Predictions of a model fitted to DFT for real and hypothetical materials (not calculations):

Compound, Space group, System, Theory, Remark, Transition level ε(+/0) measured from the VBM [eV]
CaMoO4, I41/a, interstitial H, ML-r2SCAN with HSE06 band edges, further charges may be stable, 3.70
antifluorite K2Te, -, F substitutional on Te, ML-HSE06 hybrid DFT, further charges may be stable, 2.18
Po7TeSe4, No. 8, I substitutional on Se, ML-r2SCAN+rVV10 with HSE06 band edges, further charges may be stable, 0.55
La3FeInS7, P63, As on Fe's site, ML-r2SCAN+rVV10 with HSE06 band edges, further charges may be stable, 1.14